ML-r²SCAN gives Cu15Se19 (P63/m) a mean sound speed of 1.7 km/s. ML-r²SCAN gives FrBi2TaO6 (P21/c) a mean sound speed of 2.0 km/s. ML-r²SCAN predicts that LiSrGdS3 (C2/m) has a mean sound speed of 3.2 km/s. ML-r²SCAN gives Ba2Sr5Ca4P6Rh7 (R3m) a mean sound speed of 2.5 km/s. ML-r²SCAN predicts that Al6Mo (R-3) has a mean sound speed of 4.4 km/s. ML-r2SCAN+rVV10 gives Na4BeZn7In4Te16 (I-42m) a mean sound speed of 1.9 km/s. ML-r²SCAN predicts that BaMgRhSn2 (P4/mmm) has a mean sound speed of 2.5 km/s. ML-r²SCAN predicts that HfBiMoAu3C2 (Pmm2) has a mean sound speed of 2.0 km/s. ML-r²SCAN gives Th3CoAl3Ge2 (P-62m) a mean sound speed of 2.9 km/s. ML-r²SCAN predicts that Ba3In6Sn2BiIr3 (Cm) has a mean sound speed of 1.9 km/s. ML-r2SCAN+rVV10 gives PtNiS3 (R3) a mean sound speed of 3.1 km/s. ML-r²SCAN predicts that Ba2MgCu4Al3 (P-4m2) has a mean sound speed of 1.9 km/s. ML-r²SCAN predicts that La2Au4Si3P (P4mm) has a mean sound speed of 2.5 km/s. ML-r²SCAN predicts that Zr11Nb3Si3C7 (Pnma) has a mean sound speed of 4.6 km/s. ML-r²SCAN gives Ta2InFe4Cu3 (C2/m) a mean sound speed of 2.6 km/s. ML-r²SCAN predicts that La8Cu7Ni12Ir (P4/mmm) has a mean sound speed of 2.1 km/s. ML-r²SCAN gives Sc4FeReNi3Rh (C2/m) a mean sound speed of 3.0 km/s. ML-r2SCAN+rVV10 predicts that Tb4CTe2 (C2/m) has a mean sound speed of 2.5 km/s. ML-r2SCAN+U gives CrO2 (Cmcm) a mean sound speed of 4.5 km/s. ML-r²SCAN predicts that BaSrNi10As6 (P4/mmm) has a mean sound speed of 2.5 km/s. ML-r²SCAN gives Mn6Ga6Co12NCl2O3 (Amm2) a mean sound speed of 3.0 km/s. ML-r²SCAN predicts that Pt4GaIn3 (R3) has a mean sound speed of 2.0 km/s. ML-r²SCAN predicts that KO3 (P21/c) has a mean sound speed of 2.3 km/s. ML-r²SCAN predicts that BaIr2GeAs (I4mm) has a mean sound speed of 2.4 km/s. ML-r²SCAN gives Na11K5Ba14N6 (F-43m) a mean sound speed of 1.6 km/s. ML-r²SCAN gives Zr4CoNi (I422) a mean sound speed of 2.0 km/s. ML-r²SCAN gives Ca3Ni4Sn6Pt4Rh (R-3m) a mean sound speed of 2.0 km/s. ML-r²SCAN predicts that MoZrGa2 (Pmc21) has a mean sound speed of 3.6 km/s. ML-r2SCAN+rVV10 predicts that Sr2In2Cu2Ag2Au4O17 (C2/c) has a mean sound speed of 2.6 km/s. ML-r²SCAN gives Pd2Nb2SbAs (Pm) a mean sound speed of 2.6 km/s. ML-r2SCAN+rVV10 predicts that C12H12Dy2Nb2O16 (P-1) has a mean sound speed of 2.6 km/s. ML-r2SCAN+U predicts that Sr3CdMo2O9 (C2) has a mean sound speed of 3.5 km/s.